# Values estimated by a neural network for known or invented materials

ML-r2SCAN+rVV10 gives amorphous Zr$_{0.85}$Hf$_{0.09}$Ge$_{0.06}$O$_2$ (remark: a learned potential made the glass) a formation energy E$_f$ of -3.56 eV/atom.